ML-r2SCAN with HSE06 band edges gives a Si atom occupying a Mg lattice site in MgS (Fm3̄m) (in the growth that favours it most) (remark: further charges may be stable) a midgap formation energy of 1.5 eV.
ML-r2SCAN+rVV10 with HSE06 band edges gives a S vacancy defect in NaTiS₄ (P6₃/m) (in the growth that favours it most) (remark: further charges may be stable) a midgap formation energy of 0.4 eV.
an ML model of the study of a defect (r2SCAN, against HSE06's band edges) gives a C atom occupying a S lattice site in Sc₂S₃ (Fddd) (remark: further charges may be stable) an E_f(defect) at EF = (EV + EC)/2 for the most favorable chemical potentials of 3.2 eV.
an ML model of the study of a defect (r2SCAN+rVV10, against HSE06's band edges) predicts that a Li atom occupying a Sb lattice site in Sb₁₆Se₂₁S₃ (P1̄) (remark: further charges may be stable) has an E_f(defect) at EF = (EV + EC)/2 for the most favorable chemical potentials of 0.3 eV.
ML-r2SCAN+rVV10 with HSE06 band edges gives an O atom occupying a Bi lattice site in Ba₂CaBi₂ (Cmc2₁) (in the growth that favours it most) (remark: further charges may be stable) a midgap formation energy of 2.1 eV.
ML-r2SCAN with HSE06 band edges gives a Ga atom occupying a Ge lattice site in GeSiO₄ (P3₁21) (in the growth that favours it most) (remark: further charges may be stable) a midgap formation energy of 1.0 eV.
ML-r2SCAN+rVV10 with HSE06 band edges predicts that an Ag vacancy defect in BaLaHfAg₃Te₆ (Cmcm) (in the growth that favours it most) (remark: further charges may be stable) has a midgap formation energy of -0.1 eV.
ML-r2SCAN with HSE06 band edges predicts that a Sb atom occupying a Sn lattice site in Sc₂SnS₄ (Cmcm) (in the growth that favours it most) (remark: further charges may be stable) has a midgap formation energy of 0.3 eV.
ML-r2SCAN with HSE06 band edges predicts that a Br atom occupying an O lattice site in BaNb₂O₆ (Pbam) (in the growth that favours it most) (remark: further charges may be stable) has a midgap formation energy of 1.1 eV.
ML-r2SCAN with HSE06 band edges predicts that S on La's site in BaLa2S4 (I-42d) (in the growth that favours it most) (remark: further charges may be stable) has a midgap formation energy of 1.8 eV.
ML-r2SCAN+rVV10 with HSE06 band edges gives an Ag atom occupying a Cd lattice site in CdSe (F4̄3m) (in the growth that favours it most) (remark: further charges may be stable) a midgap formation energy of 0.6 eV.
ML-r2SCAN with HSE06 band edges gives O vacancy in Gd3As5O12 (I-43m) (in the growth that favours it most) (remark: further charges may be stable) a midgap formation energy of 1.7 eV.
ML-r2SCAN with HSE06 band edges gives an O atom occupying a P lattice site in YSiP₃ (P2₁/c) (in the growth that favours it most) (remark: further charges may be stable) a midgap formation energy of 1.7 eV.
ML-r2SCAN with HSE06 band edges predicts that a Cl atom occupying a S lattice site in Mg₆SeS₅ (C2/m) (in the growth that favours it most) (remark: further charges may be stable) has a midgap formation energy of -0.6 eV.
an ML model of the study of a defect (r2SCAN, against HSE06's band edges) predicts that a Sb atom occupying a Si lattice site in Cu₂ZnSiTe₂Se₂ (C2) (remark: further charges may be stable) has an E_f(defect) at EF = (EV + EC)/2 for the most favorable chemical potentials of 1.3 eV.
an ML model of the study of a defect (r2SCAN+rVV10, against HSE06's band edges) gives a P atom occupying a S lattice site in LiYS₂ (R3̄m) (remark: further charges may be stable) an E_f(defect) at EF = (EV + EC)/2 for the most favorable chemical potentials of 1.4 eV.
ML-r2SCAN with HSE06 band edges predicts that an O vacancy defect in RbPdIO₆ (P312) (in the growth that favours it most) (remark: further charges may be stable) has a midgap formation energy of 1.5 eV.
ML-r2SCAN with HSE06 band edges predicts that a P atom occupying a Se lattice site in Sc₂Se₃ (Fddd) (in the growth that favours it most) (remark: further charges may be stable) has a midgap formation energy of 1.1 eV.
an ML model of the study of a defect (r2SCAN, against HSE06's band edges) predicts that H at an interstitial site in Sc₂TiO₅ (Pnma) (remark: further charges may be stable) has an E_f(defect) at EF = (EV + EC)/2 for the most favorable chemical potentials of 0.5 eV.
ML-r2SCAN with HSE06 band edges predicts that a Rh interstitial in CdRh₂Se₄ (Fd3̄m) (in the growth that favours it most) (remark: further charges may be stable) has a midgap formation energy of 2.1 eV.
an ML model of the study of a defect (r2SCAN, against HSE06's band edges) gives In on Bi's site in Bi2MoO6 (Aea2) (remark: further charges may be stable) an E_f(defect) at EF = (EV + EC)/2 for the most favorable chemical potentials of 1.1 eV.
ML-r2SCAN+rVV10 with HSE06 band edges gives a P atom occupying an In lattice site in In₄AlSb₅ (R3m) (in the growth that favours it most) (remark: further charges may be stable) a midgap formation energy of 1.8 eV.
ML-r2SCAN+rVV10 with HSE06 band edges gives H at an interstitial site in BeF₂ (Ibam) (in the growth that favours it most) (remark: further charges may be stable) a midgap formation energy of 2.2 eV.
an ML model of the study of a defect (r2SCAN, against HSE06's band edges) predicts that P vacancy in BeP2 (C2/c) (remark: further charges may be stable) has an E_f(defect) at EF = (EV + EC)/2 for the most favorable chemical potentials of 2.8 eV.